Estimates for ideal, clean interfaces

estimated r2SCAN+rVV10 predicts that a film of rhombohedral Ti$_{5}$Al$_{2}$C$_{3}$ (0001) on rhombohedral Pt$_{3}$Te$_{4}$ (0001) has a work of separation (WoS) of 2.7 J/m².

estimated r2SCAN+rVV10 predicts that a film of orthorhombic Ag$_{3}$Sn (100) on cubic TiN (100) has a work of separation (WoS) of 1.2 J/m².

estimated r2SCAN+rVV10 gives a film of orthorhombic Sb$_{2}$S$_{3}$ (100) on cubic SrTiO$_{3}$ (110) a work of separation (WoS) of 0.6 J/m².

estimated r2SCAN+rVV10 predicts that P63/mmc AuSn(0001) on P6/mmm TaB2(10-11) has a work of separation (WoS) of 2.1 J/m².

estimated r2SCAN+rVV10 predicts that a film of tetragonal Sn (110) on tetragonal CuAl$_{2}$ (101) has a work of separation (WoS) of 1.6 J/m².

estimated r2SCAN+rVV10 gives a film of rutile IrO$_{2}$ (100) on orthorhombic AgCuS (001) (remark: this method failed a lab check: work of separation) a work of separation (WoS) of 1.6 J/m².

estimated r2SCAN+rVV10 gives a film of orthorhombic Cu$_{3}$Sn (100) on tetragonal MoSi$_{2}$ (110) a work of separation (WoS) of 2.6 J/m².

estimated r2SCAN+rVV10 gives P63/mmc Mg(10-10) on I4/mcm Mo5Si3(101) a work of separation (WoS) of 2.5 J/m².

estimated r2SCAN+rVV10 gives P63/mmc V2GaC(0001) on I-42d CuAlSe2(103) (remark: this method failed a lab check: work of separation) a work of separation (WoS) of 2.9 J/m².

estimated r2SCAN+rVV10 gives Fm-3m Pt(100) on P6/mmm YCo5(10-10) a work of separation (WoS) of 4.4 J/m².

estimated r2SCAN+rVV10 gives a film of fcc Cu (100) on trigonal Ag$_{2}$F (01-11) a work of separation (WoS) of 2 J/m².

estimated r2SCAN+rVV10 predicts that a film of α-Al (110) on wurtzite-stannite Cu$_{2}$MgSiSe$_{4}$ (010) (remark: this method failed a lab check: work of separation) has a work of separation (WoS) of 0.8 J/m².

estimated r2SCAN+rVV10 gives a film of rock-salt InTe (111) on tetragonal Bi$_{2}$O$_{2}$Te (103) (remark: this method failed a lab check: work of separation) a work of separation (WoS) of 0.6 J/m².

estimated r2SCAN+rVV10 gives a film of hexagonal NdGa$_{2}$ (0001) on hexagonal Ru (10-11) a work of separation (WoS) of 4.2 J/m².

estimated r2SCAN+rVV10 gives a film of orthorhombic Ta$_{5}$B$_{6}$ (010) on hexagonal AlB$_{2}$ (10-11) a work of separation (WoS) of 3.4 J/m².

estimated r2SCAN+rVV10 gives a film of tetragonal Nb$_{5}$Se$_{4}$ (110) on orthorhombic InPO$_{4}$ (010) (remark: this method failed a lab check: work of separation) a work of separation (WoS) of 1.2 J/m².

estimated r2SCAN+rVV10 predicts that a film of V (110) on matlockite-type BiOCl (001) (remark: this method failed a lab check: a work of adhesion's change between two substrates) has an interfacial cleavage energy of 1.6 J/m².

estimated r2SCAN+rVV10 predicts that a film of cubic SrMg (110) on rhombohedral CdCN$_{2}$ (01-12) (remark: this method failed a lab check: work of separation) has a work of separation (WoS) of 1.2 J/m².

estimated r2SCAN+rVV10 gives Mo(110) on Ta2O5(110) (B-type pentoxide structure) (remark: this method failed a lab check: a work of adhesion's change between two substrates) an interfacial cleavage energy of 1.7 J/m².

estimated r2SCAN+rVV10 gives a film of tetragonal BaHfN$_{2}$ (001) on cubic CdTe (100) a work of separation (WoS) of 0.8 J/m².

estimated r2SCAN+rVV10 predicts that a film of hexagonal HfB$_{2}$ (10-11) on face-centered cubic Ni (110) has a work of separation (WoS) of 3.8 J/m².

estimated r2SCAN+rVV10 gives a film of cubic HfC (100) on TiSi$_{2}$ (010) (Fddd) a work of separation (WoS) of 2.2 J/m².

estimated r2SCAN+rVV10 predicts that a film of Ir (001) on CrB-type TaB (101) (remark: this method has passed no lab check, and failed one on pairs that react) has an interfacial cleavage energy of 5.2 J/m².

estimated r2SCAN+rVV10 predicts that a film of CsCl-type TmTl (100) on cubic Si (100) (remark: this method failed a lab check: work of separation) has a work of separation (WoS) of 3.6 J/m².

estimated r2SCAN+rVV10 predicts that a film of fcc Pb (100) on cubic ZrMo$_{2}$ (110) has a work of separation (WoS) of 2.5 J/m².

estimated r2SCAN+rVV10 gives P41212 Ti5Si4(100) on Im-3m Fe(111) a work of separation (WoS) of 4.8 J/m².

estimated r2SCAN+rVV10 predicts that Ni(111) on Ta2C(01−11) (anti-CdI2 structure) (remark: this method has passed no lab check, and failed one on pairs that react) has an interfacial cleavage energy of 4.3 J/m².

estimated r2SCAN+rVV10 gives a film of chalcopyrite MgGeAs$_{2}$ (110) on antifluorite Na$_{2}$O (111) a work of separation (WoS) of 0.3 J/m².

estimated r2SCAN+rVV10 gives P63/mmc Ti3AlC2(0001) on Fd-3m LuIr2(100) a work of separation (WoS) of 4.7 J/m².

estimated r2SCAN+rVV10 predicts that Fm-3m HfN(100) on I4/mmm SrGa4(112) has a work of separation (WoS) of 1.8 J/m².

estimated r2SCAN+rVV10 predicts that a film of bcc K (100) on cubic LuS (100) has a work of separation (WoS) of 0.3 J/m².

estimated r2SCAN+rVV10 predicts that a film of tetragonal Ni$_{2}$B (101) on PbFCl-type NdOCl (001) (remark: this method failed a lab check: work of separation) has a work of separation (WoS) of 0.6 J/m².